Approximate values: calculated results with some random noise added.

With the approximate HSE functional, the E(-1/-2) - E_VBM for a Li-for-Al substitution in alpha-Al2O3 (R-3c, #167) works out to 1.20 eV.
For a defect pair of a N-for-O substitution and an O vacancy in ZnO, the approximate PBE0 E(+1/-1) - E_VBM is 2.7 eV.
With exchange and correlation described by approximate HSE, the E(+6/+4) - E_VBM for C on O's site in monoclinic ZrO2 (P21/c) (remark: C_O(+6) may not be converged; the host may rearrange around C_O(+4)) is about 2.54 eV.
Within the approximate HSE approximation, the E(+3/+2) - E_VBM for a defect pair of an As-for-Si substitution and an O vacancy in α-quartz SiO2 (P3_221, #154) (remark: As_Si–v_O(+3) may not be converged; the host may rearrange around As_Si–v_O(+2); As_Si–v_O(+2) may not be converged; at or just beyond a band edge in HSE06) takes the value about -0.3 eV.
For a defect pair of a vanadium-for-Si substitution and a C vacancy in 4H-SiC, we find the approximate r²SCAN E(-1/-2) - E_VBM to be about 2.25 eV.
Approximate HSE E(+2/+1) - E_VBM for a defect pair of a Fe-for-Ga substitution and interstitial N in GaN: 0.1 eV.
Approximate PBE0 E(+1/0) - E_VBM for a N-for-O substitution in quartz-type GeO2: 1.71 eV.
Approximate r²SCAN E(+1/0) - E_VBM for a defect pair of a Ga antisite on the As site and a Zn-for-Ga substitution in GaAs: about -0.01 eV.
Modelling a H interstitial defect in monoclinic ZrO2 with approximate HSE, one finds that the E(+1/-1) - E_VBM is 3.52 eV.
When a defect pair of a P-for-Si substitution and a H interstitial defect in alpha-quartz SiO2 (P3_221, #154) (remark: the host may rearrange around P_Si–H_i(-2)) is treated with approximate PBE0, the E(0/-2) - E_VBM is 7.79 eV.
The approximate PBE0 functional places the E(+2/+1) - E_VBM for a defect pair of a Hf-for-Ge substitution and a Ge vacancy in α-quartz GeO2 (P3_121, #152) (remark: the host may rearrange around Hf_Ge–v_Ge(+2); the host may rearrange around Hf_Ge–v_Ge(+1); a lower state of Hf_Ge–v_Ge(+2) may be missing) at 1.00 eV.
What does approximate HSE give for the E(+4/+3) - E_VBM of C on O's site next to Ti on Al's site in α-Al2O3 (R-3c) (remark: C_O–Ti_Al(+4) may not be converged)? about 1.29 eV.
Within the approximate HSE approximation, the E(+2/+1) - E_VBM for a defect pair of an Y-for-Ca substitution and a F vacancy in CaF2 (Fm-3m, #225) takes the value 7.18 eV.
What does approximate HSE give for the E(0/-2) - E_VBM of a defect pair of a Cd vacancy and a Cd vacancy in CdTe (remark: v_Cd–v_Cd(0) can rearrange into a lower defect; the host may rearrange around v_Cd–v_Cd(0); v_Cd–v_Cd can rearrange into a lower defect)? about 0.13 eV.
